Approximate values from a learned model for possibly hypothetical materials:

ML-r2SCAN+U run on Mg24Ni7VO32 (Pm-3m), at 300 K finished: phonon thermal conductivity of the isotopically pure crystal = 32.3 W/m-K
ML-DFT (r2SCAN) run on Ag2Mg2O3 (P21/c), temperature: 300 finished: Tr(κL)/3 of the isotopically pure material at 300 K (BTE, r2SCAN functional) = 4.0 W/m-K
ML-DFT (r2SCAN) run on MnReGe2B2O10 (C2/c), at 300 K finished: phonon thermal conductivity of the isotopically pure crystal = 6.5 W/m-K
ML-DFT (r2SCAN) run on Na2Yb2TiO2S4 (P-1), at 300 K finished: phonon thermal conductivity of the isotopically pure crystal = 2.03 W/m-K
ML-DFT (r2SCAN) run on Ca4AgO5 (Pmmn), at 300 K finished: phonon thermal conductivity of the isotopically pure crystal = 6.6 W/m-K
ML-DFT (r2SCAN) run on Ba2Cu2SiHgTe2S4 (C2), at 300 K finished: phonon thermal conductivity of the isotopically pure crystal = 0.62 W/m-K
ML-DFT (r2SCAN) run on ScAl2N3 (Cmc21), temperature: 300 finished: Tr(κL)/3 of the isotopically pure material at 300 K (BTE, r2SCAN functional) = 53 W/m-K
ML-r2SCAN+U run on ZnNi2TeO6 (R3), at 300 K finished: phonon thermal conductivity of the isotopically pure crystal = 7.4 W/m-K
ML-DFT (r2SCAN) run on InHgMoWO8 (Pmmm), at 300 K finished: phonon thermal conductivity of the isotopically pure crystal = 3.4 W/m-K
ML-DFT (r2SCAN) run on Sb2Ge3O6(TeO3)2 (P213), temperature: 300 finished: Tr(κL)/3 of the isotopically pure material at 300 K (BTE, r2SCAN functional) = 1.24 W/m-K
ML-DFT (r2SCAN) run on CaUO4 (R-3m), at 300 K finished: phonon thermal conductivity of the isotopically pure crystal = 9.6 W/m-K
ML-r2SCAN+U run on NiMnSi2O6 (P21/c), at 300 K finished: phonon thermal conductivity of the isotopically pure crystal = 5.1 W/m-K
ML-DFT (r2SCAN) run on Ca2Hg3CdO6 (P-3m1), at 300 K finished: phonon thermal conductivity of the isotopically pure crystal = 8.4 W/m-K
ML-r2SCAN+rVV10 run on LuSc8Sb7Se24 (Cc), temperature: 300 finished: Tr(κL)/3 of the isotopically pure material at 300 K (BTE, r2SCAN functional) = 1.02 W/m-K
ML-DFT (r2SCAN) run on Ba2BiSbO6 (P1), at 300 K finished: phonon thermal conductivity of the isotopically pure crystal = 1.38 W/m-K
ML-DFT (r2SCAN) run on Mn3Sn6O11 (Pnnm) finished: Tr(κL)/3 of the isotopically pure material at 300 K (BTE, r2SCAN functional) = 2.21 W/m-K
ML-DFT (r2SCAN) run on CsSSbO6 (P41), temperature: 300 finished: Tr(κL)/3 of the isotopically pure material at 300 K (BTE, r2SCAN functional) = 1.44 W/m-K
ML-r2SCAN+rVV10 run on Li2BaH4 (Pbam) finished: Tr(κL)/3 of the isotopically pure material at 300 K (BTE, r2SCAN functional) = 3.05 W/m-K
ML-r2SCAN+U run on Sr3Cr2TiO9 (C2), at 300 K finished: phonon thermal conductivity of the isotopically pure crystal = 5.5 W/m-K
ML-r2SCAN+rVV10 run on Ba2Gd2Cu4Sn2S11 (I-4m2), at 300 K finished: phonon thermal conductivity of the isotopically pure crystal = 1.07 W/m-K
ML-DFT (r2SCAN) run on Ca3Zn17O20 (Pmm2), temperature: 300 finished: Tr(κL)/3 of the isotopically pure material at 300 K (BTE, r2SCAN functional) = 10.0 W/m-K
ML-r2SCAN+rVV10 run on Li3BaCuTe3 (Cmmm), at 300 K finished: phonon thermal conductivity of the isotopically pure crystal = 1.61 W/m-K
ML-r2SCAN+rVV10 run on Lu2Al2SnSe4 (C2), temperature: 300 finished: Tr(κL)/3 of the isotopically pure material at 300 K (BTE, r2SCAN functional) = 2.98 W/m-K
ML-DFT (r2SCAN) run on AgZnAsO4 (P-3m1), at 300 K finished: phonon thermal conductivity of the isotopically pure crystal = 1.28 W/m-K
ML-r2SCAN+U run on Sc4OF11 (C2), at 300 K finished: phonon thermal conductivity of the isotopically pure crystal = 3.3 W/m-K
ML-r2SCAN+rVV10 run on AgBeGaTe3 (Cc), at 300 K finished: phonon thermal conductivity of the isotopically pure crystal = 3.5 W/m-K
ML-DFT (r2SCAN) run on Y2In2WO9 (C2/m) finished: Tr(κL)/3 of the isotopically pure material at 300 K (BTE, r2SCAN functional) = 2.92 W/m-K
ML-r2SCAN+U run on Cu8ZnCoTa6O24 (P1), at 300 K finished: phonon thermal conductivity of the isotopically pure crystal = 2.63 W/m-K
ML-r2SCAN+rVV10 run on Sr2AsBr (R-3m) finished: Tr(κL)/3 of the isotopically pure material at 300 K (BTE, r2SCAN functional) = 1.94 W/m-K
ML-DFT (r2SCAN) run on Zr10Zn2Ge4B3N23 (P2/c), temperature: 300 finished: Tr(κL)/3 of the isotopically pure material at 300 K (BTE, r2SCAN functional) = 4.0 W/m-K
ML-r2SCAN+U run on Mn6AlSi4O17 (P-1), at 300 K finished: phonon thermal conductivity of the isotopically pure crystal = 3.3 W/m-K
ML-r2SCAN+U run on Mg9Ta3WO18 (P1), at 300 K finished: phonon thermal conductivity of the isotopically pure crystal = 4.8 W/m-K